These notes report only estimates from a machine-learned model of what the named methods would give, not calculations or measurements. Some random noise has been added.

Evaluating the work of separation (relaxed separated slabs minus the joined interface, per unit area, with the impurity on its preferred side) for Pd(111) on TiN(110) (rock salt structure) with O at a coverage of 0.92 ML trapped beneath the film (remark: not checked against measurements) with ML-estimated r2SCAN gives 0.6 J/m2.
System: the N_i defect as a nearest neighbour of a substitutional Cd atom in Ge (Fd-3m); functional: ML-estimated HSE06; association energy (energy released on pairing, with all species neutral): about 1.7 eV.
ML-estimated HSE06 puts the neutral complex binding energy for Bi at a site normally held by O and substitutional Sb on the O site in adjacent positions in the orthorhombic Si2N2O lattice at 0.08 eV.
Within the ML-estimated r2SCAN approximation, the segregation energy (negative when the best interface site is more stable than a site inside the semiconductor) for an interstitial Al atom at the interface of Ti3Pt5 on Si(111) (remark: an idealized interface) takes the value -3.1 eV.
When the defect in silicon made by adding the C interstitial to a vacant site bordered by one As in substitutional positions is treated with ML-estimated HSE06, the trapping energy (energy released when the neutral cluster binds one more neutral interstitial) is 4.7 eV.
Going by ML-estimated HSE06, the pair binding energy (energy of the isolated neutral defects minus that of the neutral pair) for S at an interstitial site with Pd occupying one B site as its nearest neighbour in cubic BN should be 3.0 eV.
In the ML-estimated r2SCAN description of interstitial Ta at the interface between PdGe and Ge(111) (remark: an idealized interface), the interface segregation energy (referenced to the dopant inside the semiconductor, negative if the best interface site attracts it) is -2.50 eV.
If ML-estimated HSE06 is used for one N atom in an interstitial position and the F_i defect in adjacent positions in the SiGe, ordered as zinc blende (the real alloy is random) lattice, the resulting pair binding energy (energy of the isolated neutral defects minus that of the neutral pair) is 1.8 eV.
In this work, the pair binding strength (energy by which the neutral pair lies below its separate neutral constituents) for the nearest-neighbour pair of a single Cl interstitial and the W-on-Sn substitution in SnO at the ML-estimated HSE06 level is 2.1 eV.
